Estimated by a model fitted to DFT

| Formula | Functional | Remark | Result |
|---|---|---|---|
| CuAu(101) on a HfSi2(111) substrate | estimated r²SCAN+rVV10 | this method has passed no lab check, and failed one on pairs that react | interface separation energy 2.51 J/m^2 |
| film of rock-salt HoAs(100) on orthorhombic Ba3P4(110) | estimated r²SCAN+rVV10 | this method failed a lab check: work of separation | work of separation per unit area 0.64 J/m^2 |